Surrogate-model predictions

I4/mmm NbPd3(001) on R-3 CaSnO3(10-14); estimated r2SCAN+rVV10 (remark: this method failed a lab check: work of separation); work of separation W_sep: 2.7 J/m2
Hf2Ge (101) (I4/mcm) on NbC (100) (Fm-3m); estimated r2SCAN+rVV10; work of separation W_sep: 2.78 J/m2
Nb3Sn (100) (Pm-3n) on ZnGeN2 (010) (Pna21); estimated r2SCAN+rVV10 (remark: this method failed a lab check: work of separation); work of separation W_sep: 3.09 J/m2
PdCu3 (100) (Pm-3m) on Ba4Sb2O (001) (I4/mmm); estimated r2SCAN+rVV10 (remark: this method failed a lab check: work of separation); work of separation W_sep: 1.54 J/m2
MoO2 (100) (P42/mnm) on BaTiO3 (100) (P4mm); estimated r2SCAN+rVV10 (remark: this method failed a lab check: work of separation); work of separation W_sep: 1.03 J/m2
LaSe (100) (Fm-3m) on Ti4O5 (001) (I4/m); estimated r2SCAN+rVV10; work of separation W_sep: 1.16 J/m2
Fdd2 Sr3P4(110) on P213 ZrOS(100); estimated r2SCAN+rVV10; work of separation W_sep: 1.97 J/m2
Ti2N (111) (anti-rutile type) covered by Pd (111); estimated r2SCAN+rVV10 (remark: this method has passed no lab check, and failed one on pairs that react); work of separation W_sep: 4 J/m2
TaGe2 (10-11) (P6222) on LiPd (10-11) (P-6m2); estimated r2SCAN+rVV10; work of separation W_sep: 2.75 J/m2
I4/mmm NbPd3(101) on R-3m RbLaSe2(10-14); estimated r2SCAN+rVV10 (remark: this method failed a lab check: work of separation); work of separation W_sep: 1.66 J/m2
I41/amd Mo2N(101) on F-43m SiC(100); estimated r2SCAN+rVV10 (remark: this method failed a lab check: work of separation); work of separation W_sep: 6.05 J/m2
R-3c Ni3C(01-12) on I41/amd Sn(110); estimated r2SCAN+rVV10; work of separation W_sep: 3.09 J/m2
NbRh3 (100) (Pm-3m) on AlAs (100) (F-43m); estimated r2SCAN+rVV10 (remark: this method failed a lab check: work of separation); work of separation W_sep: 3.56 J/m2
P6/mmm YGa2(11-20) on Fm-3m Ag(110); estimated r2SCAN+rVV10; work of separation W_sep: 1.99 J/m2
PtCoO2 (11−20) (delafossite type) covered by Be (0001); estimated r2SCAN+rVV10 (remark: this method has passed no lab check, and failed one on pairs that react); work of separation W_sep: 3.11 J/m2
P63/mmc Zr(10-10) on Pm-3n Mo3Si(110); estimated r2SCAN+rVV10; work of separation W_sep: 4.61 J/m2